Surrogate-model predictions

HfO2 [Pca21], one Nb atom in place of a host Hf atom in the first coordination shell of the Mg-on-Hf substitution by ML-predicted HSE06 → binding energy at E_F = the host's own trapped hole's level 0.29 eV
3C-SiC, complex of a Be_C substitution and a Co_i interstitial by estimated HSE06 → fixed-charge binding energy for Be_C(-1) + Co_i(+1) → Be_C–Co_i(0) 2.35 eV
h-BN [P63/mmc], P on B's site next to interstitial C by estimated HSE06 → binding energy (attraction positive) for P_B(0) + C_i(-2) → P_B–C_i(-2) 2.71 eV
quartz (SiO2) [P3221], P-on-Si substitution paired with a single Cu interstitial at nearest-neighbour distance by ML-estimated HSE06 → charge-conserving binding energy for P_Si(+1) + Cu_i(+2) → P_Si–Cu_i(+3) -2.03 eV
α-Al2O3, Ag atom occupying an Al site next to a Sn_Al substitution by ML-predicted HSE06 → binding energy with pair and constituents neutral 5.35 eV
zinc-blende GaAs, Se_As substitution next to Si replacing an As atom by ML-HSE06 → Fermi-level-dependent binding energy at the conduction band's bottom 0.28 eV
zinc-blende SiGe [F-43m], nearest-neighbor pair of a beryllium atom at an interstitial site and a Mg_Si substitution, an ordered alloy by ML-HSE06 → binding energy (positive if they attract) (between neutral defects) 2.11 eV
cubic In2O3, S at a site normally held by O with N at a site normally held by O as its nearest neighbour by estimated HSE06 → binding energy for E_F pinned at mid-gap 1.3 eV